Every entry in this file is a machine-learned estimate of what the listed functional would return, not a calculated or measured result. Some random noise has been added.

For a system consisting of the first-neighbour pair formed by an added Cu atom on top of the layer and one Pd atom adsorbed on the sheet in ML MoSe2, the ML-HSE06 hybrid DFT association energy (energy released on pairing, with all species neutral) is 1.1 eV.
This section concerns interstitial Hf next to interstitial vanadium in ZrSiO4 (I41/amd), whose Eb for neutral defects (positive if bound) in ML-HSE06 hybrid DFT is about 0.3 eV.
For a system consisting of the Ba-Ti pair (Ba_Ga–Ti_Ga) in beta-Ga2O3 (No. 12), the ML-HSE06 hybrid DFT complex binding energy (neutral pair from neutral constituents, energy cost of separating the pair) is about 3.67 eV.
In the case of the Au–Ga complex (Au_i–Ga_Sn) in cassiterite (stannic oxide), the binding energy (positive if they attract) (between neutral defects) from ML-HSE06 hybrid DFT is 2.1 eV.
Result for Pt on La's site next to interstitial Ni in hexagonal La2O3 (P-3m1), ML-HSE06 hybrid DFT level, binding energy (positive if they attract) (between neutral defects): 2.1 eV.
Result for the (P_As–V_Al) defect complex in zincblende aluminum arsenide (F-43m, cubic), ML-HSE06 hybrid DFT level, pair binding energy for neutral pair from neutral constituents (energy cost of separating the pair): -0.05 eV.
Entry for a vacancy of Si next to In on Zr's site in ZrSiO4 (I41/amd): ML-HSE06 hybrid DFT binding energy of the complex for neutral pair from neutral constituents (positive means attraction) = about -0.3 eV.
The table lists the ML-HSE06 hybrid DFT binding energy of the complex (positive if bound) for neutral defects for interstitial Na next to interstitial Ti in β-Ga2O3 (C2/m) as about -0.4 eV.
Within the ML-HSE06 hybrid DFT approximation, the binding energy of the complex (> 0 is attractive) for neutral pair from neutral constituents for As on Sb's site next to W on Ga's site in zinc-blende GaSb (F-43m) takes the value 0.5 eV.
The ML-HSE06 hybrid DFT value of the binding energy (positive if they attract) (between neutral defects) for an As$_{\mathrm{Zn}}$-V$_{\mathrm{O}}$ pair in wurtzite zinc oxide (P6$_3$mc) is 1.12 eV.
Within the ML-HSE06 hybrid DFT approximation, the pairing energy (isolated defects minus complex) for neutral defects for an interstitial Pt atom next to Se-site Br in 2H-WSe2 takes the value about 0.15 eV.
